Estimates for ideal, clean interfaces

{"formula": "TmAu(110) on top of AuSn(10-11)", "xc": "ML-estimated r²SCAN+rVV10", "separation work [J/m²]": 2.2}
{"formula": "SrMnO3(110) on top of Mg2Si(110)", "xc": "ML-estimated r²SCAN+rVV10", "separation work [J/m²]": 2.03}
{"formula": "Ce(001) on top of ZrSi2(001)", "xc": "ML-estimated r²SCAN+rVV10", "remark": "this method has passed no lab check, and failed one on pairs that react", "ideal work of separation (W_sep) [J/m²]": 2.68}
{"formula": "Al(111) on top of Sr-ended SrZrO3(101)", "xc": "ML-estimated r²SCAN+rVV10", "remark": "this method failed a lab check: a work of adhesion's change between two substrates", "ideal work of separation (W_sep) [J/m²]": 1.18}
{"formula": "VH2(110) on top of PbSe(100)", "xc": "ML-estimated r²SCAN+rVV10", "remark": "this method failed a lab check: work of separation", "separation work [J/m²]": 1.13}
{"formula": "Ti(0001) on top of HfGeO4(001)", "xc": "ML-estimated r²SCAN+rVV10", "remark": "this method failed a lab check: a work of adhesion's change between two substrates", "ideal work of separation (W_sep) [J/m²]": 4.24}
{"formula": "Y5Ge3(10-10) on top of YZn(110)", "xc": "ML-estimated r²SCAN+rVV10", "separation work [J/m²]": 2.48}
{"formula": "ZrSi2(010) on top of orthorhombic BiVO4(010)", "xc": "ML-estimated r²SCAN+rVV10", "remark": "this method failed a lab check: work of separation", "separation work [J/m²]": 2.34}
{"formula": "Mg2Sn(110) on top of CdO(100)", "xc": "ML-estimated r²SCAN+rVV10", "separation work [J/m²]": 1.44}
{"formula": "Au(111) on top of polar orthorhombic hafnia-structured ZrO2(100)", "xc": "ML-estimated r²SCAN+rVV10", "remark": "this method failed a lab check: a work of adhesion's change between two substrates", "ideal work of separation (W_sep) [J/m²]": 0.71}
{"formula": "TaN(10-10) (P-62m) on top of KAgO(110)", "xc": "ML-estimated r²SCAN+rVV10", "remark": "this method failed a lab check: work of separation", "separation work [J/m²]": 3.15}
{"formula": "CrO2(101) on top of TbHg(100)", "xc": "ML-estimated r²SCAN+rVV10", "separation work [J/m²]": 4.59}